Learned estimates of DFT results for known or invented materials (not simulated directly).

According to ML-r2SCAN+rVV10, a-Si21.3Ca12.4Ge3.7O62.5 (remark: a learned potential made the glass) has an elastic modulus of 67 GPa.
According to ML-r2SCAN, amorphous Co68P18Ta14 (remark: a learned potential made the glass; the modulus is about 15% above a fully relaxed glass's) has an elastic modulus of 178 GPa.
At the ML-r2SCAN level, HfW metallic glass (atomic ratio Hf:W = 61:39) (remark: a learned potential made the glass; the modulus is about 15% above a fully relaxed glass's) shows an elastic modulus of 116 GPa.
According to ML-r2SCAN+rVV10, amorphous Al49H36N15 at 1.855 g/cm³ (remark: a learned potential made the glass) has an elastic modulus of 83 GPa.
At the ML-r2SCAN+rVV10 level, a-ZrSiBO (atomic ratio Zr:Si:B:O = 10:19:66:5, 2.649 g/cm3) (remark: a learned potential made the glass) shows an elastic modulus of 245 GPa.
At the ML-r2SCAN+rVV10 level, a-Y–Al–Si–O–N (14.2 at.% Y, 14.2 at.% Al, 13.4 at.% Si, 35.5 at.% O and 22.7 at.% N) (remark: a learned potential made the glass) shows an elastic modulus of 137 GPa.
At the ML-r2SCAN+rVV10 level, melt-quenched amorphous Si-Ti-O (cation ratio Si:Ti = 89:11) (remark: a learned potential made the glass) shows an elastic modulus of 64 GPa.
At the ML-r2SCAN+rVV10 level, a-AsSbTe (atomic ratio As:Sb:Te = 12:33:55) (remark: a learned potential made the glass) shows an elastic modulus of 20.9 GPa.
At the ML-r2SCAN+rVV10 level, a-Hf15Zr10.5Al9.4O65.1 (remark: a learned potential made the glass) shows an elastic modulus of 148 GPa.
According to ML-r2SCAN+rVV10, a-Ta17.1Ge11Ti2.4O69.5 (remark: a learned potential made the glass) has an elastic modulus of 79 GPa.
According to ML-r2SCAN+rVV10, amorphous Ga93Mg7 oxide (remark: a learned potential made the glass) has an elastic modulus of 117 GPa.
At the ML-r2SCAN+rVV10 level, a-Si–Y–O–N (26.7 at.% Si, 12 at.% Y, 41.1 at.% O and 20.2 at.% N) (remark: a learned potential made the glass) shows an elastic modulus of 119 GPa.
According to ML-r2SCAN+rVV10, a-SbSeS (atomic ratio Sb:Se:S = 5:7:88) (remark: a learned potential made the glass) has an elastic modulus of 10.6 GPa.
At the ML-r2SCAN+rVV10 level, a-Zr–Mg–O–N (28 at.% Zr, 15.1 at.% Mg, 28.4 at.% O and 28.4 at.% N) (remark: a learned potential made the glass) shows an elastic modulus of 139 GPa.
According to ML-r2SCAN, amorphous Fe62B22Zr16 (remark: a learned potential made the glass; the modulus is about 15% above a fully relaxed glass's) has an elastic modulus of 151 GPa.
At the ML-r2SCAN+rVV10 level, a-Ti11.9Nb11.6Y5Al4.6O67 (remark: a learned potential made the glass) shows an elastic modulus of 106 GPa.